At the ML-DFT-r2SCAN level, crystalline NbZrC2 on an a-HfO2 substrate (remark: a learned potential made the glass) shows a unrelaxed work of separation of 1.71 J/m².

At the ML-DFT-r2SCAN level, La3Mg16Zn8Pt12 (R3) shows a shear modulus of 30.7 GPa.

At the ML-DFT-r2SCAN level, CdV3O2N2 (111) (C2/m) shows a surface energy of 1.24 J/m².

At the ML-G0W0 with spin-orbit coupling level, ZnGa2Te4 (Pc) shows a predicted band gap of 1.77 eV.